ML estimates for materials that may not exist (not simulated directly).

ML-r²SCAN gives Ir3In8La5Ca2 in Pm, no. 6 a shear modulus G of 27.9 GPa.
ML-r2SCAN+rVV10 predicts that YbIn2S4 in Cccm has a shear modulus G of 22.0 GPa.
ML-r2SCAN+rVV10 gives LiMg6InTe8 in Imm2 a shear modulus G of 12.2 GPa.
ML-r2SCAN+rVV10 gives NiNb2Se4S2 in Pnnn, no. 48 a shear modulus G of 23.4 GPa.